Rough figures, taken from calculations and perturbed at random

| crystal | symmetry | case | theory | remark | energy of the +2/+1 transition below the conduction band bottom [eV] |
|---|---|---|---|---|---|
| HfO2 | Pca21 | extra, interstitial O atom beside F in place of one O atom | approximate HSE06 | the host may rearrange around F_O–O_i(+2); the host may rearrange around F_O–O_i(+1) | 5.43 |